Surrogate-model predictions

According to surrogate r2SCAN+rVV10, body-centered tetragonal In(001) on top of trigonal SrMg2N2(10-11) (remark: this method failed a lab check: work of separation) has a work of separation W_sep of 0.76 J/m².

According to surrogate r2SCAN+rVV10, Y(0001) bonded to α-cristobalite-type SiO2(111) (remark: this method failed a lab check: a work of adhesion's change between two substrates) has a work of separation W_sep of 2.09 J/m².

According to surrogate r2SCAN+rVV10, Pb(111) on Al-ended Ta2AlC(0001) (211 MAX structure) (remark: this method has passed no lab check, and failed one on pairs that react) has a work of separation W_sep of 1.58 J/m².

At the surrogate r2SCAN+rVV10 level, rhombohedral CaCO3(10-11) on top of monoclinic NiPS3(001) shows a work of separation W_sep of 0.34 J/m².

At the surrogate r2SCAN+rVV10 level, orthorhombic Ni3B(010) on top of hexagonal AlN(10-10) (remark: this method failed a lab check: work of separation) shows a work of separation W_sep of 2.83 J/m².

According to surrogate r2SCAN+rVV10, hexagonal Zr(0001) on top of tetragonal Cu2WS4(001) (remark: this method failed a lab check: work of separation) has a work of separation W_sep of 2.23 J/m².

At the surrogate r2SCAN+rVV10 level, P4/nmm ZrSiS(001) on Pm-3m YAg(111) shows a work of separation W_sep of 1.5 J/m².

At the surrogate r2SCAN+rVV10 level, Ca(001) bonded to Y2SiO5(001) (remark: this method failed a lab check: a work of adhesion's change between two substrates) shows a work of separation W_sep of 1.26 J/m².

According to surrogate r2SCAN+rVV10, monoclinic NbAs2(20-1) on top of rhombohedral Bi(0001) has a work of separation W_sep of 0.77 J/m².

According to surrogate r2SCAN+rVV10, F-43m SiGe(110) on Fm-3m BaF2(111) has a work of separation W_sep of 0.65 J/m².

According to surrogate r2SCAN+rVV10, tetragonal Ta2Si(112) on top of fcc Co(111) has a work of separation W_sep of 4.55 J/m².

According to surrogate r2SCAN+rVV10, tetragonal Nb4O5(100) on top of cubic ZrRu(110) has a work of separation W_sep of 4.12 J/m².

At the surrogate r2SCAN+rVV10 level, AgMg(110) bonded to polar orthorhombic hafnia-type HfO2(110) (remark: this method failed a lab check: a work of adhesion's change between two substrates) shows a work of separation W_sep of 1.43 J/m².

At the surrogate r2SCAN+rVV10 level, Pnma SrRuO3(100) on Pnma LaInO3(100) (remark: this method failed a lab check: work of separation) shows a work of separation W_sep of 3.02 J/m².

At the surrogate r2SCAN+rVV10 level, orthorhombic Ba2ZnAs2(010) on top of hexagonal InGaO3(10-12) shows a work of separation W_sep of 1.09 J/m².

According to surrogate r2SCAN+rVV10, P-62m Pd2Si(0001) on P63/mmc Ti2GaC(0001) has a work of separation W_sep of 4.28 J/m².